Sm6CuAgPt2O14 (P63), at 300 K by ML-DFT (r2SCAN) => phonon thermal conductivity parallel to c 1.98 W/m-K